Learned estimates of DFT results for real and hypothetical materials (not calculations).

Compound & Symmetry & Functional & T$_{lum}$ (film thickness 10 nm) [%] \\
\hline
Ce$_{2}$CoMnSb$_{4}$ & P4/nmm, #129 & ML-DFT-r2SCAN & 31.0 \\
Mo$_{10}$Ta & C2/m, #12 & ML-DFT-r2SCAN & 14.3 \\
NbRh$_{3}$Ta$_{2}$ & Pmma, #51 & ML-DFT-r2SCAN & 16.8 \\
ordered Al$_{0.5}$In$_{0.5}$Sn$_{3}$ & F222, #22 & ML-DFT-r2SCAN & 11.6 \\
LaPuHfGa6Rh & I4mm & ML-DFT-r2SCAN & 20.1 \\
AgBi$_{4}$Pd & F$\bar{4}$3m, #216 & ML-DFT-r2SCAN & 19.4 \\
Au$_{3}$Ca$_{3}$Si$_{2}$ & Cmcm, #63 & ML-DFT-r2SCAN & 30.0 \\
Pd$_{9}$Sn$_{2}$Zr & P4/mmm, #123 & ML-DFT-r2SCAN & 14.2 \\
Ca8Y4AlGa3O4 & P4/mmm & ML-DFT-r2SCAN & 30.4 \\
MgTi8Se16 & P-3m1 & ML-r²SCAN+rVV10 & 50.0 \\
GeMg$_{2}$P$_{2}$Pt$_{5}$ & P4/mbm, #127 & ML-DFT-r2SCAN & 27.7 \\
Ag$_{2}$Al$_{2}$BaY & P$\bar{3}$m1, #164 & ML-DFT-r2SCAN & 35.2 \\
V5W4Ge & P4/mmm & ML-DFT-r2SCAN & 18.0 \\
AlGa7Mo12S8 & Cm & ML-DFT-r2SCAN & 22.3 \\
Sc3ZrAl8 & R3m & ML-DFT-r2SCAN & 15.1 \\
C$_{6}$Hf$_{5}$W & C2/m, #12 & ML-DFT-r2SCAN & 38.0 \\